Formula & Theory & Remark & Work of separation [J/m²] \\
\hline
bilayer of FeBr$_3$ & ML-r2SCAN+rVV10 & this method failed a lab check & 0.202 \\
bilayer SbTcV4 & ML-r2SCAN+rVV10 & this method failed a lab check & 0.430 \\
bilayer NbBiO4 & ML-r2SCAN+rVV10 & this method failed a lab check & 0.457 \\
bilayer of LiPH$_2$O$_2$ & ML-r2SCAN+rVV10 & this method failed a lab check & 0.153 \\
bilayer MnI2 & ML-r2SCAN+rVV10 & this method failed a lab check & 0.198 \\
bilayer of TaSn$_2$S$_3$ & ML-r2SCAN+rVV10 & this method failed a lab check & 0.387 \\
bilayer of Ni$_2$AsTe$_2$ & ML-r2SCAN+rVV10 & this method failed a lab check & 0.379 \\
bilayer Zn3Te2O6Cl2 & ML-r2SCAN+rVV10 & this method failed a lab check & 0.386 \\
bilayer of MgNb$_2$F$_{12}$ & ML-r2SCAN+rVV10 & this method failed a lab check & 0.279 \\
bilayer of K$_2$WSe$_4$ & ML-r2SCAN+rVV10 & this method failed a lab check & 0.251 \\
bilayer of AlBr$_3$ & ML-r2SCAN+rVV10 & this method failed a lab check & 0.166 \\
bilayer of AcGeBr & ML-r2SCAN+rVV10 & this method failed a lab check & 0.252 \\
bilayer of TiCl$_2$ & ML-r2SCAN+rVV10 & this method failed a lab check & 0.198 \\
bilayer of CrSiTe$_3$ & ML-r2SCAN+rVV10 & this method failed a lab check & 0.274 \\
bilayer of NbMgTe$_3$ & ML-r2SCAN+rVV10 & this method failed a lab check & 0.325 \\
bilayer of CoNiTe$_4$ & ML-r2SCAN+rVV10 & this method failed a lab check & 0.713 \\
bilayer of InTe$_3$ & ML-r2SCAN+rVV10 & this method failed a lab check & 0.363 \\
bilayer SbOF3 & ML-r2SCAN+rVV10 & this method failed a lab check & 0.323 \\
bilayer of HfNI & ML-r2SCAN+rVV10 & this method failed a lab check & 0.277 \\
bilayer ThNCl & ML-r2SCAN+rVV10 & this method failed a lab check & 0.422 \\
bilayer of Sb$_3$S$_4$ & ML-r2SCAN+rVV10 & this method failed a lab check & 0.333 \\
bilayer Zr2AsTe2 & ML-r2SCAN+rVV10 & this method failed a lab check & 0.359 \\
bilayer of Zr$_2$SbS$_2$ & ML-r2SCAN+rVV10 & this method failed a lab check & 0.375 \\
bilayer of ZrNbS$_4$ & ML-r2SCAN+rVV10 & this method failed a lab check & 0.328 \\
bilayer of Nb$_2$PdS$_6$ & ML-r2SCAN+rVV10 & this method failed a lab check & 0.350 \\
bilayer GaSiTe & ML-r2SCAN+rVV10 & this method failed a lab check & 0.255 \\
bilayer of NbRuS$_4$ & ML-r2SCAN+rVV10 & this method failed a lab check & 0.373 \\
bilayer of TcTe$_3$H & ML-r2SCAN+rVV10 & this method failed a lab check & 0.333 \\
bilayer HfNBr (group 59) & ML-r2SCAN+rVV10 & this method failed a lab check & 0.254 \\
bilayer In2Ge5 & ML-r2SCAN+rVV10 & this method failed a lab check & 0.362 \\
bilayer of Mo$_6$AgTe$_6$ & ML-r2SCAN+rVV10 & this method failed a lab check & 0.348 \\
bilayer of CrSe$_2$ & ML-r2SCAN+rVV10 & this method failed a lab check & 0.441 \\